# Output of a DFT surrogate for materials that may not exist (not first-principles results)

Compound	Space group	System	Functional	Remark	Result
BaVO2(SeO3)F	Pbca	S on F's site, in the growth that favours it most	ML-r2SCAN with HSE06 band edges	further charges may be stable	energy of defect formation with the Fermi level at the gap centre 5.19 eV
orthorhombic Al2Sr5Sb6	Pnma, No. 62	Se substitutional on Sb (Se_Sb), in the growth limit that most favours this defect	ML-r2SCAN+rVV10 with HSE06 band edges	further charges may be stable	energy of defect formation with the Fermi level at the gap centre 1.16 eV
trigonal ordered Ge0.25Si0.75O2	P3221, No. 154	H in an interstitial position (H_i)	an ML model of the study of a defect (r2SCAN, against HSE06's band edges)	further charges may be stable	energy of formation of the defect with the Fermi energy at the gap centre, in the growth limit that favours it 1.28 eV
monoclinic Si2Hg2Te6As5P3	C2, No. 5	O in an interstitial position (O_i)	an ML model of the study of a defect (r2SCAN, against HSE06's band edges)	further charges may be stable	energy of formation of the defect with the Fermi energy at the gap centre, in the growth limit that favours it 1.99 eV